Neural-network predictions for real and hypothetical materials (not simulated directly):

[ML-r2SCAN+rVV10 with HSE06 band edges] Al (001) on a fluorite-type CeO₂ (111) substrate: n-type Schottky barrier = 0.71 eV